Values estimated by a neural network (not calculations):

ML-r2SCAN predicts that BaTeO₄ (barium tellurate) in Pnma has an electronic permittivity by r2SCAN of 3.12. ML-r2SCANh gives PaPrO₄ in R3̄m an electronic permittivity of 4.65. ML-r2SCAN gives CdGa4As4S in R3m an electronic permittivity by r2SCAN of 10.3. ML-r2SCAN gives AgY₃LaS₈ in P1 an electronic permittivity by r2SCAN of 8.2. ML-HSE06 predicts that Gd₂GeO₅ in Cmc2₁ has an electronic permittivity of 3.52. ML-r2SCAN and r2SCAN+rVV10 gives Ga₃Cd₃Sb₈As in R3̄ an electronic permittivity of 16.7. ML-r2SCAN and r2SCAN+rVV10 predicts that C₁₃H₈N₂OTe in C2 has an electronic permittivity of 3.83. ML-HSE06 gives NbSr₂O₄ in Pbam an electronic permittivity of 4.00. ML-HSE06 gives Zn₃ZrGeO₇ in I4̄2d an electronic permittivity of 3.67. ML-r2SCANh predicts that Al2In35Ga3P40 in F-43m has an electronic permittivity of 9.0. ML-HSE06 gives In₂BaTe₄ in Cccm an electronic permittivity of 7.18. ML-HSE06 gives Sc₂CdO₄ in Pnma an electronic permittivity of 4.34. ML-HSE06, on the structure from r2SCAN+U predicts that Fe₈MnGa₃O₁₆ in P4̄m2 has an electronic permittivity of 4.63. ML-r2SCAN gives SnBa₄Sb₄ in P4₂/nmc an electronic permittivity by r2SCAN of 9.9. ML-HSE06 predicts that Bi₂Ba₃O₆ in P1̄ has an electronic permittivity of 3.81. ML-r2SCAN+U and PBEsol+U gives HfGd₂S₅ in I4̄ an electronic permittivity of 9.5. ML-HSE06 predicts that HoGaO3 in Ia-3 has an electronic permittivity of 3.73. ML-HSE06 predicts that MnLi₅H₈ in Cmmm has an electronic permittivity of 3.42. ML-HSE06, on the structure from r2SCAN+U predicts that CaCs₂SiO₄ in P4₂/m has an electronic permittivity in HSE06 of 2.78. ML-r2SCAN and r2SCAN+rVV10 predicts that Mg₃SiO in Imma has an electronic permittivity of 12.2. ML-HSE06 gives MgSrP₂ in P6̄2m an electronic permittivity of 6.90. ML-HSE06 gives C₅H₃CuIN₃S in P2₁/c an electronic permittivity of 3.65. ML-r2SCANh predicts that Sn₂BaO₅ in Cmcm has an electronic permittivity of 3.69. ML-r2SCAN gives orthorhombic perovskite sodium magnesium hydride an electronic permittivity by r2SCAN of 3.32. ML-r2SCAN predicts that WMo₂Hg₅O₁₄ in Pm has an electronic permittivity of 4.38. ML-r2SCAN predicts that V₂Cs₄O₃S₄ in Pnma has an electronic permittivity by r2SCAN of 3.52. ML-HSE06 predicts that CrPbAuF₆ in P3̄1c has an electronic permittivity of 2.90. ML-HSE06 gives CdMg₃Ge₄SbAs₄P₃ in P1 an electronic permittivity of 9.8. ML-r2SCAN predicts that Al₆ZnOs₄Si in P2₁ has an electronic permittivity of 18.5. ML-r2SCAN predicts that IrGaTiYO₈ in P3̄1c has an electronic permittivity by r2SCAN of 7.58. ML-r2SCAN and PBEsol+U gives LiCuGaAlS4 in I-4 an electronic permittivity of 5.88. ML-r2SCAN predicts that Ga₄ZnMgSe₄S₄ in P6₃/mmc has an electronic permittivity by r2SCAN of 6.02.